Properties predicted by machine learning for materials that may not exist.

We ran ML-r2SCAN+rVV10 with HSE06 band edges on I-42d AgAlS2(101) on Pnma YCuS2(100), fit 2 and found that its valence-band edge of AgAlS2 above that of YCuS2 is -0.2 eV.
When BaNa2SiTe4 (P63mc, hexagonal) is calculated with ML-r2SCAN+rVV10, the shear modulus is 9 GPa.
When RbFr2Br3 (P-3m1, trigonal) is calculated with ML-r2SCAN+rVV10, the effective mass of a hole (m*h) is 4 m₀.
When the (001) surface plane of ThPd2La4Te8 (Pm, monoclinic) (from the bulk band edges) is calculated with ML-HSE06, the ionization potential (IP) is 5.0 eV.
When LaPdPtSi2 (P4/nmm) is calculated with ML-r2SCAN, the incompressibility is 142 GPa.
We ran ML-r2SCAN+rVV10 with HSE06 band edges on the orthorhombic CaTiO3 (001)/cubic GaAs (110) heterojunction and found that its valence-band edge of CaTiO3 above that of GaAs is -3.8 eV.
We ran ML-DD-RSH-CAM on an As vacancy defect (VAs) in AlGaAs2 (R3m, rhombohedral) (remark: further charges may be stable) and found that its donor level (+1/0) above Ev is 1.0 eV.
We ran ML-r2SCAN on amorphous Al49Si31Ta20 oxynitride with 20% N (remark: a learned potential made the glass) and found that its formation energy is -2.6 eV per atom.
We ran ML-r2SCAN+rVV10 on the Nb (110)/ScPO4 (100) interface (remark: this method failed a lab check) and found that its work of interfacial separation per unit area is 1.2 J/m².
When glassy Al33.2Si7.3O50N9.5 is calculated with ML-r2SCAN+rVV10 (remark: a learned potential made the glass), the formation energy is -2.8 eV per atom.
We ran ML-r2SCAN with HSE06 band edges on Co on I's site in BiCdO2I (P21/m) (in the growth that favours it most) (remark: further charges may be stable) and found that its formation energy for EF in the middle of the band gap is 1.9 eV.
When glassy Si25.2Ba6.1Hf3.8Ca3.1O50.6N11.1 is calculated with ML-r2SCAN+rVV10 (remark: a learned potential made the glass), the formation energy is -2.8 eV per atom.
We ran ML-r2SCAN on a learned potential's paths on C diffusion via vacancies in Cs3C14 (C2/m, monoclinic) (path: the easiest) and found that its barrier height for migration is 1.3 eV.
We ran ML-HSE06 on GaInMgS4 (I-4, tetragonal) and found that its electronic contribution to the dielectric constant is 4.7.
We ran ML-HSE06 on the (110) surface plane of NiRb2O2 (I4/mmm, tetragonal) (from the bulk band edges) and found that its ionization potential (IP) is 5.3 eV.
We ran ML-r2SCAN+rVV10 on a C49 HfGe2 (010)/cubic TiC (100) junction (remark: this method failed a lab check) and found that its interface separation energy is 2.4 J/m².